Estimates from a network trained on simulations for possibly hypothetical materials (not first-principles results):

crystal  space group  functional  direct absorption coefficient at 589 nm [per μm]
N22H42Ge2  P-1, no. 2  ML-r²SCAN+rVV10 shifted to the HSE06 gap  0.0
Sr2PAt  R-3m, no. 166  ML-r²SCAN+rVV10 shifted to the HSE06 gap  0.1
Y10NiTe3O25  P-1, no. 2  ML-r²SCAN shifted to the HSE06 gap  0.0
SrAl2Ge2O8  C2/c, no. 15  ML-r²SCAN shifted to the HSE06 gap  0.0
SrAg2Se2  Pnma, no. 62  ML-r²SCAN+rVV10 shifted to the HSE06 gap  7.1
NaCa(SO4)F  C2/c  ML-r²SCAN shifted to the HSE06 gap  0.0
BH4SNO3  Pna2_1, no. 33  ML-r²SCAN+rVV10 shifted to the HSE06 gap  0.0
KCdBe2(BO3)2F  P-31c, no. 163  ML-r²SCAN shifted to the HSE06 gap  0.0
Bi2Au4S9  P-3c1, no. 165  ML-r²SCAN shifted to the HSE06 gap  29.7
Cs3La2AcSe6  C2/m, no. 12  ML-r²SCAN+rVV10 shifted to the HSE06 gap  0.0
Rb3Al2Ag2Au3S10  C2/m, no. 12  ML-r²SCAN+rVV10 shifted to the HSE06 gap  0.4
C18H15BrNa3NO  P1, no. 1  ML-r²SCAN+rVV10 shifted to the HSE06 gap  0.0
K2MgTiO4  I-4  ML-r²SCAN shifted to the HSE06 gap  0.0
CsCaHF2  P4/mmm  ML-r²SCAN shifted to the HSE06 gap  0.0
Be2ErCo3O6  Cm  ML-r²SCAN shifted to the HSE06 gap  0.0
Rb2MgGe  Cmcm, no. 63  ML-r²SCAN shifted to the HSE06 gap  50.0